ML estimates (not first-principles results):

compound  method  remark  valence band offset ΔEv (positive if lower in the substrate) [eV]
Pbam Pb3O4(100) on Cmcm Ta3N5(001)  ML-r²SCAN+rVV10 with HSE06 band edges  -  -0.80
AlGaAs2(001) [zincblende (100)]/Ba2SnO4(001)  ML-r²SCAN+rVV10 with HSE06 band edges  -  2.78
PdS(001)/TiO2(100) [P42/mnm], lattice match 2  ML-r²SCAN+rVV10 with HSE06 band edges  -  2.25
Ca2Sn(100)/SrIn2P2(0001)  ML-r²SCAN+rVV10 with HSE06 band edges  -  0.22
P63/mmc MoSe2(0001) on Pm-3m TlCl(100)  ML-r²SCAN+rVV10 with HSE06 band edges  -  -0.10
Pm-3m TlBr(110) on R-3m KErS2(0001)  ML-r²SCAN+rVV10 with HSE06 band edges  4f levels left out  -0.91
Fm-3m PbS(100) on I-43d Th3P4(110)  ML-r²SCAN+rVV10 with HSE06 band edges  -  0.08
RuP2(001)/AlAs(110)  ML-r²SCAN+rVV10 with HSE06 band edges  -  0.27
Pnnm OsP2(101) on F-43m CdSe(110)  ML-r²SCAN+rVV10 with HSE06 band edges  -  0.83
Si2N2O(110)/WSe2(0001)  ML-r²SCAN+rVV10 with HSE06 band edges  -  -1.84
Sb2S3(101)/SnS2(0001)  ML-r²SCAN+rVV10 with HSE06 band edges  -  1.15
hexagonal MoTe2(0001)/MgSe2(100)  ML-r²SCAN+rVV10 with HSE06 band edges  -  0.69